{"compound": "Ba7 Mn4 O15", "space_group": "P2₁/c", "method": "ML-r²SCAN+U", "remark": "without LO-TO splitting", "highest-frequency Γ mode without LO–TO splitting [cm⁻¹]": 735}
{"compound": "P1 Pt5 Sn1", "space_group": "P-1", "method": "ML-r²SCAN, quasi-harmonic to first order", "mean linear thermal expansion coefficient at 300 K from r2SCAN [×10⁻⁶ K⁻¹]": 10}
{"compound": "N6 Nd4 O14 Si8 Sr1", "space_group": "P-1", "method": "ML-HSEsol", "remark": "4f levels left out", "estimated band-gap energy [eV]": 5.4}
{"compound": "amorphous Co₅₅Zr₁₆Mo₁₅Ta₁₄ (at.%)", "method": "ML-r2SCAN", "remark": "a learned potential made the glass", "formation energy per atom (E_form) [eV per atom]": 0.1}
{"compound": "amorphous Ta0.7In0.3O2.2 on monolayer MoSe2", "method": "ML-r²SCAN with hybrid band edges", "remark": "a learned potential made the glass; this method failed a lab check", "ΔEc (barrier for electrons) [eV]": 0.7}
{"compound": "TaNi₃/Si (111) Schottky junction", "method": "ML-r²SCAN with HSE06 band edges", "remark": "this method failed a lab check", "electron injection barrier [eV]": 0.6}
{"compound": "Ge1 Mg1 Pd1 Pt4", "space_group": "P4/mmm", "method": "ML-r2SCAN", "rigidity modulus [GPa]": 72}
{"compound": "Cu₂Cr₂O₇ (copper(I) dichromate)", "space_group": "Fdd2", "system": "neutral vacant Cr site (VCr), Cr-rich", "method": "ML-r2SCAN", "defect formation enthalpy ΔHf [eV]": 8.0}
{"compound": "interface between crystalline Mo₃WN₄ and a-Al₂O₃", "method": "ML-r2SCAN", "remark": "a learned potential made the glass", "unrelaxed work of separation [J/m²]": 1.7}
{"compound": "Ba2 Li4 Pb1 S8 Sn1", "space_group": "I-42m", "method": "ML-r²SCAN+rVV10", "incompressibility [GPa]": 39}
{"compound": "Pt1 Sb1 Te1", "space_group": "C2/m", "system": "(001) slab", "method": "ML-r²SCAN+rVV10", "work function [eV]": 4.8}
{"compound": "Ba2 Bi3 Pd4", "space_group": "I-4m2", "system": "(116) slab", "method": "ML-r2SCAN", "surface formation energy [J/m²]": 0.6}
{"compound": "Ag4 Ca2 Ga3 Sn1", "space_group": "P-4m2", "method": "ML-r2SCAN", "ΔHf [eV per atom]": -0.3}
{"compound": "amorphous (ZrO₂)₀.₆₇₅(Lu₂O₃)₀.₃₂₅", "method": "ML-r²SCAN with HSE06's shift", "remark": "a learned potential made the glass; this method failed a lab check", "estimated Tauc band gap [eV]": 5.2}
{"compound": "Ni3Ir7", "space_group": "Amm2", "system": "(010) surface", "method": "ML-PBEsol", "work function [eV]": 5.3}
{"compound": "LaBO₃ (lanthanum borate)", "space_group": "P2₁/m", "system": "Mn-on-B substitution (MnB), in the growth that favours it most", "method": "ML-r²SCAN with HSE06 band edges", "remark": "further charges may be stable", "E_form (EF at midgap) [eV]": 0.9}